Machine-learning estimates, not calculations

Compound	Method	Ideal work of separation (W_sep) [J m-2]
TiAl (001) on Co2MnAl (100)	ML-predicted r2SCAN+rVV10	5.73
Ir2Si (001) on ThNi2 (10-11)	ML-predicted r2SCAN+rVV10	4.09